Machine-learning estimates for possibly hypothetical materials.

We ran ML-r2SCAN+D4 on bismuthyl nitrate (BiO(NO3)) (Aem2) and found that its formation energy per atom is -0.8 eV/atom.
We ran ML-r2SCAN on a learned potential's paths on O migration by the interstitial mechanism in Li3Cd2NbO6 (Fddd) (charge: -2, path: the easiest) and found that its activation energy for migration is 0.8 eV.